Calculated results with some random noise added

At the approximate HSE06 level, a complex of a vacancy left by a missing P atom and the Te-on-P substitution at nearest-neighbour separation in zinc-blende GaP [F-43m] (remark: Te_P–v_P can rearrange into a lower defect) shows a ε(+2/0) referenced to the valence band edge of 0.74 eV.
According to approximate r2SCAN, In interstitial in charge state +3 in CdTe (zinc-blende) (remark: In r2SCAN a form with the displaced host atom further from the guest, or the host further rearranged, lies up to 0.6 eV below the lowest compact form) has an energy barrier for diffusion (excluding formation) (in all three dimensions) of 0.27 eV.
At the approximate HSE06 level, P substituting for Si directly beside Ti substituting for Hf in hafnon, HfSiO4 (remark: P_Si–Ti_Hf(-5) may not be converged; some electrons of P_Si(-3) may be the host's own) shows an energy gain upon P_Si(-3) + Ti_Hf(-2) → P_Si–Ti_Hf(-5) of -1 eV.
According to approximate HSE06, an empty Ti lattice site directly beside Nb on the Ti sublattice in rutile TiO2 (remark: sensitive to the host's soft mode; the host may rearrange around Nb_Ti–v_Ti(+1); the host may rearrange around v_Ti(0)) has a binding energy (positive if they attract) (Nb_Ti(+1) + v_Ti(0) → Nb_Ti–v_Ti(+1)) of 0.47 eV.
According to approximate r2SCAN, Ta_Ge bound to a nearest-neighbour Ge vacancy, q = -3 in rutile GeO2 has a kinetic barrier to long-range diffusion (along [0 0 1]) of 3.96 eV.
At the approximate r2SCAN level, Cl_i [+1] in InP [F-43m] (zinc-blende) shows an energy barrier for diffusion (excluding formation) (in all three dimensions) of 0.97 eV.
According to approximate HSE06, the 1NN complex of the Bi-on-Si substitution with a vacancy on the Si sublattice in diamond cubic Si has a binding energy for E_F pinned at mid-gap of 1.83 eV.
According to approximate HSE06, Ge on La's site next to interstitial O in hexagonal La2O3 (remark: the host may rearrange around O_i(+2)) has a binding energy (positive if they attract) (Fermi level at the host's own trapped hole's level) of -0.33 eV.
At the approximate HSE06 level, a complex of substitutional Sr on the Hf sublattice and a Sr_Hf substitution in monoclinic HfO2 (remark: the host may rearrange around Sr_Hf–Sr_Hf(+1); a lower state of Sr_Hf–Sr_Hf(+1) may be missing; the host may rearrange around Sr_Hf(+1); the host may rearrange around Sr_Hf(0)) shows a binding energy of the +1 complex of 0.89 eV.
At the approximate HSE06 level, N replacing a Ge atom paired with an extra, interstitial O atom in diamond-cubic Ge [Fd-3m] shows a binding energy associated with N_Ge(-1) + O_i(0) → N_Ge–O_i(-1) of 0.9 eV.
According to approximate HSE06, Al on Mg's site next to Ti on Mg's site in rock-salt MgO has a binding energy (positive if they attract) (Al_Mg(+1) + Ti_Mg(0) → Al_Mg–Ti_Mg(+1)) of 0.17 eV.
At the approximate HSE06 level, N in interstitial configuration in charge state -3 in Al2O3 [C2/m] (θ-phase) shows a migration barrier (along [0 1 0]) of 1.48 eV.
At the approximate r2SCAN level, interstitial Fe carrying total charge 0 in wurtzite AlN (unpaired electrons: 2) (remark: 2 of the search's elastic bands or relaxations gave no result, which could hide a lower path) shows an activation energy for migration (within the (0 0 1) plane) of 1.1 eV.
At the approximate HSE06 level, Al on Ga's site next to interstitial F in wurtzite GaN (remark: Al_Ga–F_i can rearrange into a lower defect; F_i can rearrange into a lower defect) shows a pair binding energy at total charge +1 of 0.28 eV.
According to approximate HSE06, the F interstitial and Ga occupying one In site side by side in bixbyite In2O3 (remark: Ga_In–F_i can rearrange into a lower defect; F_i can rearrange into a lower defect) has a binding energy (positive if they attract) (Ga_In(0) + F_i(0) → Ga_In–F_i(0)) of 0.41 eV.
At the approximate HSE06 level, one Al atom in place of a host Hf atom directly beside the V_O defect in Hf0.5Zr0.5O2 in hafnia's polar orthorhombic form, with Hf and Zr in alternate (001) planes shows a binding energy (positive if they attract) (Al_Hf(-1) + v_O(+1) → Al_Hf–v_O(0)) of 0.62 eV.
At the approximate HSE06 level, Si at a site normally held by Ga paired with a vacant As site at nearest-neighbour distance in zinc-blende GaAs (remark: Si_Ga–v_As(-1) can rearrange into a lower defect; Si_Ga–v_As can rearrange into a lower defect; v_As can rearrange into a lower defect) shows a binding energy (positive if they attract) (Si_Ga(+1) + v_As(-1) + e⁻ → Si_Ga–v_As(-1)) of 1.24 eV.
According to approximate HSE06, Sn on C's site next to interstitial C in diamond (C) (remark: Sn_C–C_i(+1) may not be converged) has a pair binding energy at total charge +1 of 1.75 eV.
At the approximate HSE06 level, the F_O-V_O complex in rhombohedral LaAlO3 [R-3c] shows a fixed-charge binding energy for F_O(+1) + v_O(0) → F_O–v_O(+1) of -0.03 eV.
According to approximate HSE06, the Al_Ga-F_i complex in InGaZnO4 [P2/m] (an ordered alloy) (remark: Al_Ga–F_i can rearrange into a lower defect) has a transition level above valence band (0/-1) of 0.37 eV.
According to approximate HSE06, Be on B's site next to C on B's site in h-BN has a transition level above valence band (0/-1) of 4.71 eV.
According to approximate r2SCAN, As-site P with an adjacent As vacancy in charge state +1 in BAs [F-43m] (zinc-blende) (remark: r2SCAN's barrier changed by +0.53 eV from the smaller supercell to the larger, so it may not be converged in the cell's size; The final single points moved r2SCAN's barrier by -0.16 eV, so it depends on the k-points, or on which electronic state a run finds; In r2SCAN the search met a form with two or more host atoms on other elements' sites, 4.3 eV under the path's top; In r2SCAN a state with 2 unpaired electrons is lower at the lowest form or the saddle, and no path was calculated in it) has a migration enthalpy (in all three dimensions) of 5.66 eV.
At the approximate HSE06 level, a complex of carbon replacing a silicon atom and a fluorine atom occupying an oxygen site in alpha-quartz SiO2 [P3221] shows a reaction energy gain for C_Si(0) + F_O(+1) → C_Si–F_O(+1) of 2.74 eV.
At the approximate HSE06 level, a complex of an extra H atom between lattice sites and an extra H atom between lattice sites at nearest-neighbour separation in β-Si3N4 shows a binding energy (positive if they attract) (H_i(-1) + H_i(-1) → H_i–H_i(-2)) of -0.44 eV.
At the approximate HSE06 level, a nearest-neighbor pair of a N_i interstitial and Ti substituting for Si in 4H-SiC (remark: Ti_Si–N_i can rearrange into a lower defect) shows a ε(+1/0) measured down from the conduction band edge of 3.06 eV.
At the approximate HSE06 level, the Si_Zr-Si_Zr complex in monoclinic ZrO2 shows a neutral-state association energy of 0.94 eV.
According to approximate HSE06, In on the Sn site paired with a N_O substitution in rutile SnO2 has a E_B (neutral) of 0.46 eV.
At the approximate HSE06 level, a vacancy of As next to interstitial H in zinc-blende AlAs [F-43m] shows a E(0/-1) − E_VBM of 1.66 eV.
According to approximate HSE06, the Li-on-Ga substitution adjacent to a single Hf atom replacing Ga in beta-Ga2O3 has a 0/-1 thermodynamic level (from VBM) of 1.34 eV.
At the approximate r2SCAN level, vacancy-mediated Cl diffusion in SnO [P4/nmm] (tetragonal, on O's site, paired with a vacancy of O, charge +1) shows a migration barrier (within the (0 0 1) plane) of 1.41 eV.
At the approximate HSE06 level, a Cl_O substitution next to a vacant Zn site in wurtzite ZnO shows a binding energy (positive if they attract) (Cl_O(+1) + v_Zn(-1) → Cl_O–v_Zn(0)) of 1.55 eV.
According to approximate HSE06, a vacancy left by a missing Be atom next to a vacancy left by a missing Be atom in α-BeO (remark: v_Be–v_Be can rearrange into a lower defect) has a ε(0/-1) above the valence band maximum of 1.55 eV.